A fitted model's guesses for known or invented materials:

According to ML-r2SCAN+rVV10, amorphous 53.3MgO–13.3Ga2O3–25.5SnO2–7.9In2O3 (mol%) (remark: a learned potential made the glass) has a density of 5.1 g/cc.
According to ML-r2SCAN+rVV10, amorphous Zn38Ta22W22Al18 oxide (remark: a learned potential made the glass) has a density of 6.1 g/cc.
According to ML-r2SCAN+rVV10, amorphous Ba47Ga29Hf24 oxide (remark: a learned potential made the glass) has a density of 6.1 g/cc.
According to ML-r2SCAN+rVV10, a-Si31S69 (remark: a learned potential made the glass) has a density of 2.0 g/cc.
According to ML-r2SCAN+rVV10, amorphous In21Si17Se62 (remark: a learned potential made the glass) has a density of 4.4 g/cc.
According to ML-r2SCAN+rVV10, amorphous Al49Y46La5 oxynitride with 59% N (remark: a learned potential made the glass) has a density of 4.4 g/cc.
At the ML-r2SCAN+rVV10 level, amorphous 36.1P2O5–63.9SiO2 (mol%) (remark: a learned potential made the glass) shows a density of 2.4 g/cc.
At the ML-r2SCAN+rVV10 level, a-Al39Sb21Te40 (remark: a learned potential made the glass) shows a density of 4.9 g/cc.
At the ML-r2SCAN+rVV10 level, amorphous 89SiO2–11TiO2 (mol%) (remark: a learned potential made the glass) shows a density of 2.3 g/cc.
At the ML-r2SCAN+rVV10 level, a-Ge21Sb22Se57 (remark: a learned potential made the glass) shows a density of 4.9 g/cc.
At the ML-r2SCAN+rVV10 level, amorphous Ti61Si20Pb19 oxide (remark: a learned potential made the glass) shows a density of 4.6 g/cc.
According to ML-r2SCAN+rVV10, amorphous Si68Zn25In7 oxide (remark: a learned potential made the glass) has a density of 3.1 g/cc.
According to ML-r2SCAN, amorphous W48Hf39Co13 alloy (remark: a learned potential made the glass) has a density of 15.6 g/cc.
At the ML-r2SCAN+rVV10 level, amorphous 62.1HfO2–16.8ZnO–15.8TiO2–5.3Nb2O5 (mol%) (remark: a learned potential made the glass) shows a density of 7.8 g/cc.
At the ML-r2SCAN+rVV10 level, amorphous Ga35As16Te49 (remark: a learned potential made the glass) shows a density of 5.3 g/cc.
According to ML-r2SCAN+rVV10, amorphous 74.2SiO2–16.4B2O3–9.4Na2O (mol%) (remark: a learned potential made the glass) has a density of 2.2 g/cc.